compound; space group; system; functional; remark; result
Ta8VIn2Sn; Cmmm; -; ML-r²SCAN, from the Fermi surface; -; ⟨ω_p⟩ 2.74 eV
K2LiVSi2; P-4m2; (102) surface; ML-r2SCAN meta-GGA; -; electron work function 2.42 eV
AlHf7V8; Fm-3m; vanadium diffusion via vacancies, path: the easiest; ML-r²SCAN on a learned potential's paths; -; migration barrier E_m 0.96 eV
amorphous ZrSnTe (atomic ratio Zr:Sn:Te = 24:8:68); -; -; ML-r²SCAN+rVV10; a learned potential made the glass; formation energy per atom (E_form) -0.43 eV atom⁻¹
MgYSb; P63/mmc; -; ML-DFT (PBEsol); -; compression modulus 60 GPa
K2Zr(SeO3)2F2; Cmce; Ga substituting for Zr (Ga_Zr); ML-DD-RSH-CAM; further charges may be stable; acceptor ionization energy (0/−1) 2.70 eV
PtCu2Zn5; I4/mmm; -; ML-r2SCAN meta-GGA; without LO-TO splitting; highest-frequency Γ mode without LO–TO splitting 231 cm⁻¹
(0 1 -1) Ba6ZnCo5Si6O24 surface; P1; -; ML-r²SCAN+U; -; E_surf 0.82 J m⁻²
TiN(100) on top of Ho2O3(100); -; -; ML-r²SCAN+rVV10; this method failed a lab check; ideal work of separation 1.17 J m⁻²
(0 0 1) Hg(PF6)2 surface; P-1; -; ML-r²SCAN+rVV10; -; VBM depth below vacuum 10.27 eV
amorphous Zn38.7In6.2Al2.9O52.3; -; -; ML-r2SCAN meta-GGA; a learned potential made the glass; static dielectric constant ε_0 12.5
Ni3IrGa2; P-6m2; -; ML-r2SCAN meta-GGA; -; bulk resistivity at room temperature 17.1 μΩ·cm